Estimates from a network trained on simulations for materials that may not exist

* triclinic RbSn<sub>2</sub>IS<sub>4</sub> (space group P1, triclinic): ML-r2SCAN+rVV10 hole effective mass m<sub>p</sub>* 1.83 m0
* amorphous Ge–Se–S (26 at.% Ge, 5 at.% Se and 69 at.% S): ML-r2SCAN+rVV10 (remark: a learned potential made the glass) ΔE<sub>f</sub> -0.19 eV/atom